Crystal & Space group & Functional & Interband contribution to ε$_2$ at 0.75 eV \\
\hline
YZn$_5$As$_2$ & Immm & ML-r²SCAN & 33.3 \\